In place of calculations or measurements, all entries below give a machine-learned model's estimate of what the named method would yield. Some random noise has been added.

ML-HSE06 puts the pair binding energy for a defect pair in SiGe (F-43m) with Fe substituting for Si next to an extra Au atom between lattice sites (remark: all defects neutral) at 2.4 eV.
For a pair of adjacent defects in SiGe comprising the Be-on-Ge substitution and an extra Al atom between lattice sites (remark: all defects neutral), ML-HSE06 gives the pair binding energy as about 2.1 eV.
For the total binding energy (neutral cluster relative to all its separate neutral parts, positive if bound) of the vacancy-centred Be2Si2V cluster in Ge (Fd-3m), ML-HSE06 yields 0.90 eV.
For the binding energy (separated minus paired, all defects neutral) of a defect pair in SiGe (F-43m) with one N atom in place of a host Si atom next to Cr substituting for Si, ML-HSE06 yields 1.35 eV.
[ML-HSE06] The defect-pair binding energy for SiGe (F-43m) containing La substituting for Si and the Al-on-Ge substitution as nearest neighbours (remark: all defects neutral) is about 1.2 eV.
For the first-neighbour pair formed by W on the Si sublattice and Ni at an interstitial site in silicon, we find the ML-HSE06 neutral-pair binding energy (positive when the pair is more stable than its separate neutral parts) to be about 2.8 eV.
ML-HSE06 binding energy (energy released when two neutral defects form a neutral pair) for a single Sr atom replacing Si next to the Ge-on-Si substitution in silicon: about 0.0 eV.
Entry for As substituting for Ge in the first coordination shell of a substitutional Cr atom in Ge: ML-HSE06 pair binding energy (energy of the isolated neutral defects minus that of the neutral pair) = 1.43 eV.
We report the ML-HSE06 neutral-pair binding energy for an interstitial S atom paired with Pt substituting for Si at nearest-neighbour distance in SiGe, ordered as zinc blende (the real alloy is random) as 0.6 eV.
